Estimates for ideal, clean interfaces

ML-estimated r2SCAN+rVV10 predicts that MAX-phase Ti$_{2}$GaN(0001) on a cubic NiAl(110) substrate has a work of separation of 4.39 J/m².
ML-estimated r2SCAN+rVV10 predicts that L12 NbIr$_{3}$(100) on a cubic ScPt(110) substrate has a work of separation of 4.22 J/m².
ML-estimated r2SCAN+rVV10 predicts that cubic Mo$_{3}$Si(110) on a hexagonal NbN(10$\bar{1}$0) substrate has a work of separation of 3.4 J/m².
ML-estimated r2SCAN+rVV10 predicts that cubic Ca(110) on a tetragonal ZnSiAs$_{2}$(101) substrate (remark: this method failed a lab check: work of separation) has a work of separation of 1.94 J/m².
ML-estimated r2SCAN+rVV10 predicts that Pm-3m YbHg(111) on Fm-3m ThN(100) has a work of separation of 1.55 J/m².
ML-estimated r2SCAN+rVV10 predicts that cubic LaPb$_{3}$(100) on a tetragonal Mo$_{3}$B$_{2}$(100) substrate has a work of separation of 2.49 J/m².
ML-estimated r2SCAN+rVV10 predicts that marcasite-type CuSe$_{2}$(010) on an orthorhombic CuTe(001) substrate has a work of separation of 0.29 J/m².
ML-estimated r2SCAN+rVV10 predicts that hexagonal LaGa$_{2}$(0001) on a cubic TiN(100) substrate has a work of separation of 1.6 J/m².
ML-estimated r2SCAN+rVV10 predicts that cubic RhSi(111) on a bcc W(111) substrate has a work of separation of 4.75 J/m².
ML-estimated r2SCAN+rVV10 gives tetragonal Hf$_{2}$Si(101) on an orthorhombic La$_{4}$O$_{4}$Se$_{3}$(100) substrate (remark: this method failed a lab check: work of separation) a work of separation of 1.84 J/m².
ML-estimated r2SCAN+rVV10 gives TiSi$_{2}$(021) (Cmcm) on an orthorhombic YGe$_{3}$(001) substrate a work of separation of 1.88 J/m².
ML-estimated r2SCAN+rVV10 gives P21/m TaSe3(001) on P63/mmc Ru(0001) a work of separation of 2.04 J/m².
ML-estimated r2SCAN+rVV10 gives Pnma BaCl2(001) on F-43m GaAs(111)A a work of separation of 0.45 J/m².
ML-estimated r2SCAN+rVV10 gives cubic FeCo(110) on a post-perovskite CaPtO$_{3}$(010) substrate (remark: this method failed a lab check: work of separation) a work of separation of 2.88 J/m².
ML-estimated r2SCAN+rVV10 gives cubic Pd$_{3}$Sn(111) on a tetragonal Ba$_{2}$Nb$_{5}$O$_{9}$(001) substrate a work of separation of 1.44 J/m².
ML-estimated r2SCAN+rVV10 gives Fd-3m LaRu2(100) on Pm-3m LaPb3(100) a work of separation of 1.98 J/m².
ML-estimated r2SCAN+rVV10 gives Pnma SrSnO3(001) on Pnma CsPbBr3(010) a work of separation of 0.67 J/m².
ML-estimated r2SCAN+rVV10 predicts that fcc Cu(111) on a tetragonal Li$_{2}$CN$_{2}$(101) substrate (remark: this method failed a lab check: work of separation) has a work of separation of 0.56 J/m².
ML-estimated r2SCAN+rVV10 predicts that Pm-3m Ni3Ge(100) on P-3m1 HfTe2(0001) has a work of separation of 1.71 J/m².
ML-estimated r2SCAN+rVV10 gives perovskite SrBiO$_{3}$(010) on a cubic BaZrO$_{3}$(110) substrate a work of separation of 2.39 J/m².
ML-estimated r2SCAN+rVV10 gives tetragonal Cr$_{5}$B$_{3}$(001) on an antiperovskite K$_{3}$OI(100) substrate (remark: this method failed a lab check: work of separation) a work of separation of 2.1 J/m².
ML-estimated r2SCAN+rVV10 predicts that cubic InP(111)A on a hexagonal Li$_{3}$P(0001) substrate has a work of separation of 1.35 J/m².
ML-estimated r2SCAN+rVV10 gives tetragonal Cu$_{2}$CdGeSe$_{4}$(001) on a cubic BaZrO$_{3}$(100) substrate a work of separation of 0.84 J/m².
ML-estimated r2SCAN+rVV10 predicts that orthorhombic NiGe(001) on an orthorhombic Nb$_{2}$C(201) substrate has a work of separation of 3.68 J/m².
ML-estimated r2SCAN+rVV10 gives the W-terminated W$_{2}$B(001)–CuPd(110) interface (remark: this method has passed no lab check, and failed one on pairs that react) a work of separation of 4.85 J/m².
ML-estimated r2SCAN+rVV10 gives cubic LaPb$_{3}$(111) on a fluorite-type PrH$_{2}$(111) substrate a work of separation of 1.13 J/m².
ML-estimated r2SCAN+rVV10 gives Pm-3m MgAg(111) on P-1 Mg2V2O7(001) (remark: this method failed a lab check: work of separation) a work of separation of 1.1 J/m².
ML-estimated r2SCAN+rVV10 predicts that hexagonal Zr(0001) on an α2-Ti$_{3}$Al(10$\bar{1}$0) substrate has a work of separation of 3.93 J/m².
ML-estimated r2SCAN+rVV10 predicts that orthorhombic Pd$_{3}$Te$_{2}$(010) on an orthorhombic Co$_{2}$Si(100) substrate has a work of separation of 3 J/m².
ML-estimated r2SCAN+rVV10 gives cubic CaS(100) on an orthorhombic FeP$_{2}$(101) substrate a work of separation of 0.86 J/m².
ML-estimated r2SCAN+rVV10 predicts that perovskite LaLuO$_{3}$(100) on a half-Heusler LiAlSi(110) substrate has a work of separation of 1.81 J/m².
ML-estimated r2SCAN+rVV10 gives monoclinic Ir$_{4}$Si$_{5}$(100) on an α-GaGeTe(0001) substrate (remark: this method failed a lab check: work of separation) a work of separation of 0.5 J/m².